Output of a DFT surrogate for known or invented materials

When Ru7Co42Nb14ScZr5 (space group C2/m) is calculated with ML-r2SCAN, the real permittivity ε′ at 633 nm is 4.
We ran ML-r2SCAN+rVV10 on Al3In5GaCl4 (space group I4/mcm) and found that its real permittivity ε′ at 633 nm is 0.
We ran ML-r2SCAN on Sc6B4P (space group Cmcm) and found that its real permittivity ε′ at 633 nm is 4.
When AlPdEr (space group Pnma) is calculated with ML-r2SCAN, the real permittivity ε′ at 633 nm is -5.
We ran ML-r2SCAN on Co8Ga7ZnB16 (space group Pmn21) and found that its real permittivity ε′ at 633 nm is 8.
When In2Mg9Sr (space group I41/amd) is calculated with ML-r2SCAN, the real permittivity ε′ at 633 nm is -24.
We ran ML-r2SCAN on PtGe4Be2Sn (space group R-3m) and found that its real permittivity ε′ at 633 nm is 2.
We ran ML-r2SCAN on Mn2HfGe2 (space group I4/mmm) and found that its real permittivity ε′ at 633 nm is 2.
We ran ML-r2SCAN on Al2Rh2Ho (space group I4/mmm) and found that its real permittivity ε′ at 633 nm is -6.
When GaCoCe (space group P-62m) is calculated with ML-r2SCAN, the real permittivity ε′ at 633 nm is 3.
We ran ML-r2SCAN on CuGa3Y (space group P312) and found that its real permittivity ε′ at 633 nm is 0.
When Ta2MnAl3Au (space group Pmmm) is calculated with ML-r2SCAN, the real permittivity ε′ at 633 nm is 3.
We ran ML-r2SCAN on Y4Si9Mo6Pt (space group Pmmn) and found that its real permittivity ε′ at 633 nm is 7.
We ran ML-r2SCAN on Pd2Mg3Sc (space group Pmc21) and found that its real permittivity ε′ at 633 nm is -12.
We ran ML-r2SCAN on Ru3PdNiCu3Ga4Sc4 (space group Pbam) and found that its real permittivity ε′ at 633 nm is 2.
When Ti2Pt (space group I4/mmm) is calculated with ML-r2SCAN, the real permittivity ε′ at 633 nm is -5.
When TaLiZr2 (space group Pmc21) is calculated with ML-r2SCAN, the real permittivity ε′ at 633 nm is -4.
When Pt12Ga5 (space group I4/m) is calculated with ML-r2SCAN, the real permittivity ε′ at 633 nm is -2.
We ran ML-r2SCAN on Zn2TiMg (space group Fm-3m) and found that its real permittivity ε′ at 633 nm is 1.
When Al4Ga2Te3Rh3 (space group P1) is calculated with ML-r2SCAN, the real permittivity ε′ at 633 nm is 9.
When In3S4 (space group Cmmm) is calculated with ML-r2SCAN, the real permittivity ε′ at 633 nm is 5.
When Hf2ZnSnGe6Ir10Au4 (space group R-3m) is calculated with ML-r2SCAN, the real permittivity ε′ at 633 nm is 3.
We ran ML-r2SCAN on Zr2NiAg (space group Amm2) and found that its real permittivity ε′ at 633 nm is -1.
We ran ML-r2SCAN on Al2GaCu (space group P6/mmm) and found that its real permittivity ε′ at 633 nm is -36.